Values estimated by a neural network for real and hypothetical materials

Calculations on Ag6Ti2O6S (P21/m) with ML-r2SCAN+rVV10 yield a shear modulus of 23.4 GPa. Calculations on the neutral nitrogen vacancy (VN) in Sn₈Ni₈Hf₆Ca₆N₁₁ (Im3̄) (N-rich) with ML-r2SCAN yield a defect formation energy of 3.07 eV. Calculations on a PtZn contact to Ge (110) with ML-r2SCAN yield an interface energy of 0.66 J/m². Calculations on BiMnO5 (C2/c) with ML-r2SCAN+rVV10 yield a bulk modulus of 31.9 GPa. With ML-r2SCAN+rVV10 with HSE06 band edges, we obtain for molybdenum incorporated on the arsenic sublattice (MoAs) in SrAs (P6̄2m) (remark: further charges may be stable) a transition level above valence band (0/-1) of 0.73 eV. With ML-r2SCAN with HSE06 band edges, we obtain for a Cr₃Ge contact to β-Ga₂O₃ (2̄01) (remark: this method failed a lab check) an electron barrier of 0.33 eV. Calculations on interstitial oxygen (Oᵢ) in La₂Si₂O₇ (C2/m) with ML-HSE06 (remark: further charges may be stable) yield a transition level above valence band (+1/0) of 0.84 eV. With ML-r2SCAN+rVV10 with HSE06 band edges, we obtain for Al (111) on Sc₂Si₂O₇ (110) an electron barrier of 1.36 eV. Calculations on Sc₃₆TmC₁₇N₁₈ (P6̄m2) with ML-PBEsol yield a shear modulus of 123 GPa. With ML-r2SCAN, we obtain for the (112) Au₈Ta₅ surface (C2/m) a surface energy of 1.63 J/m². Calculations on the (111) Pd₈N surface (Fm3̄m) with ML-r2SCAN yield a work function of 5.28 eV. With ML-r2SCAN, we obtain for the (101) surface of Eu(TeO3)Cl (Pnma) (from the bulk band edges) an ionization potential of 6.98 eV. Calculations on Cd₃Zn₂Mg₆Ca₅O₁₆ (P2₁2₁2₁) with ML-r2SCAN+rVV10 yield a predicted band gap of 2.68 eV. With ML-PBEsol, we obtain for the (112) surface of ZrRhAl (Pnma) a surface energy of 1.88 J/m². Calculations on a Ti₃Rh₅ contact to AlP (001) with ML-r2SCAN yield an interface energy of 0.82 J/m². With ML-HSE06, we obtain for the (011̄5) Ta₂Ca₃Se₈ surface (R3̄m) (from the bulk band edges) an ionization potential of 6.16 eV. Calculations on C₆₇Si₃₃ glass (mass density 1.514 g cm⁻³) with ML-r2SCAN+rVV10 (remark: a learned potential made the glass) yield a Young's modulus of 80 GPa. With ML-r2SCAN+rVV10 with HSE06 band edges, we obtain for ML GaS contacted by Cu₃Au (111) (remark: this method failed a lab check) an electron barrier of 0.63 eV. With ML-r2SCAN, we obtain for ordered SrZr₀.₅Ti₀.₅N₂ (P4₂mc) a static permittivity of 27.7. Calculations on nitrogen incorporated on the sulfur sublattice (NS) in CuYS₂ (Pnma) (in the growth that favours it most) with ML-r2SCAN with HSE06 band edges (remark: further charges may be stable) yield a formation energy with Fermi level in mid gap of 1.87 eV. With ML-r2SCAN, we obtain for KBa3BiTe2 (Cc) a mean linear thermal expansion at 300 K of 17.6 ppm/K. Calculations on the Ge/MgS₀.₆₂₅Se₀.₁₈₇₅Te₀.₁₈₇₅ heterojunction, (001) orientation, at the in-plane lattice constant of Si₀.₅₉₃₇₅Ge₀.₄₀₆₂₅ with ML-HSE06 with spin–orbit coupling (remark: this method failed a lab check) yield a hole barrier from the first layer into the second of 1.89 eV. With ML-r2SCAN, we obtain for Ga₂Pt₂TaLa (P3̄m1) a bulk modulus of 138 GPa. With ML-HSE06 with spin–orbit coupling, we obtain for the AlAs/Si₁₋ₓGeₓ (x = 0.6875) heterojunction, (001) orientation, at the in-plane lattice constant of Ge (remark: this method failed a lab check) a hole barrier from the first layer into the second of -0.99 eV. Calculations on the calcium vacancy (VCa) in Dy₂CaTe₄ (C2/m) with ML-HSE06 (remark: further charges may be stable; 4f levels left out) yield a transition level above valence band (0/-1) of 0.16 eV. With ML-HSEsol, we obtain for Fe₆Sc₉K₂Cs₃O₂₅ (Pba2) an energy of formation of -2.76 eV per atom. With ML-r2SCAN, we obtain for a NiSi contact to AlN (0001̄) an interface energy of 2.07 J/m². Calculations on Pd₈Ge₂Hf (Immm) with ML-r2SCAN yield a predicted band gap of 0.00 eV. Calculations on a dilute Ni solute in Ir (Fm-3m) with ML-r2SCAN yield a heat of solution from its element of 0.22 eV. With ML-r2SCAN, we obtain for the (101̄0) Sn₇Rh₁₂Sr₂ surface (P6̄) a surface energy of 1.32 J/m². With ML-r2SCAN, we obtain for the (100) surface of ZnGaSnSb3 (Imm2) a surface energy of 0.52 J/m². Calculations on amorphous Si84Y16 oxynitride with 9% N with an ML model of a learned potential yield a density of 2.74 g/cm³.